Approximate values: calculated results with some random noise added.

For the vacancy-lanthanum pair (V(O)–La(Al)) in alpha-alumina, approximate HSE06 gives the pair binding energy (neutral pair from neutral constituents, isolated defects minus complex) as 1.8 eV.
Approximate HSE06 predicts the pair binding energy (neutral pair from neutral constituents, isolated defects minus complex) for the hydrogen-nitrogen pair (H(i)–N(O)) in tetragonal tin monoxide to be about 1.32 eV.
The table lists the approximate HSE06 pair binding energy (neutral pair from neutral constituents, isolated defects minus complex) for Mg on Al's site next to Si on Al's site in rhombohedral LaAlO3 (R-3c) as 4.91 eV.
Turning to C on O's site next to interstitial Li in monoclinic HfO2 (P21/c), the approximate HSE06 pair binding energy (neutral pair from neutral constituents, isolated defects minus complex) amounts to about 3.60 eV.
Based on approximate HSE06, the pair binding energy (neutral pair from neutral constituents, isolated defects minus complex) for Si on Al's site next to Si on Al's site in zinc-blende AlAs (F-43m) is estimated at 0.2 eV.
The short answer is that the approximate HSE06 pair binding energy (neutral pair from neutral constituents, isolated defects minus complex) for the silicon-boron pair (Si(B)–B(N)) in h-boron nitride is about 2.4 eV.
The approximate HSE06 number for the pair binding energy (neutral pair from neutral constituents, isolated defects minus complex) of the vacancy-fluorine pair (V(N)–F(O)) in sinoite (disilicon dinitride oxide) (remark: F_O–v_N(0) can rearrange into a lower defect; F_O–v_N can rearrange into a lower defect; the host may rearrange around F_O(0); v_N(0) can rearrange into a lower defect; v_N can rearrange into a lower defect) is 2.5 eV.
Approximate HSE06 pair binding energy (neutral pair from neutral constituents, isolated defects minus complex) for the fluorine-aluminum pair (F(O)–Al(Zr)) in monoclinic ordered Hf0.5Zr0.5O2 (Pc, no. 7, ordered mixed crystal): 4.7 eV.
We consider the nitrogen-nitrogen pair (N(O)–N(O)) in MgO (magnesium oxide), for which the approximate HSE06 pair binding energy (neutral pair from neutral constituents, isolated defects minus complex) is about 0.16 eV.
Within the approximate HSE06 approximation, the pair binding energy (neutral pair from neutral constituents, isolated defects minus complex) for the nitrogen-lanthanum pair (N(O)–La(Hf)) in monoclinic hafnium oxide (P21/c, no. 14) (remark: La_Hf–N_O(0) has rearranged away from the named sites; the host may rearrange around La_Hf–N_O(0)) takes the value about 1.7 eV.
This section concerns the hydrogen-carbon pair (H(i)–C(O)) in quartz (silica) (P3221, no. 154), whose pair binding energy (neutral pair from neutral constituents, isolated defects minus complex) in approximate HSE06 is 4.79 eV.
Here the pair binding energy (neutral pair from neutral constituents, isolated defects minus complex) for the silicon-carbon pair (Si(Ge)–C(Ge)) in Ge (germanium) is given by approximate HSE06 as -0.03 eV.
In the approximate HSE06 description of the selenium-sulfur pair (Se(Si)–S(Si)) in Si (silicon), the pair binding energy (neutral pair from neutral constituents, isolated defects minus complex) is about 2.45 eV.
If approximate HSE06 is used for the strontium-carbon pair (Sr(Hf)–C(O)) in o-hafnium oxide (Pca21, no. 29), the resulting pair binding energy (neutral pair from neutral constituents, isolated defects minus complex) is about 5.0 eV.
The approximate HSE06 data give the pair binding energy (neutral pair from neutral constituents, isolated defects minus complex) for the fluorine-phosphorus pair (F(i)–P(Si)) in α-quartz silica (P3221, no. 154) (remark: P_Si–F_i(0) is lower with its parts further apart; F_i can rearrange into a lower defect) as about 5.39 eV.
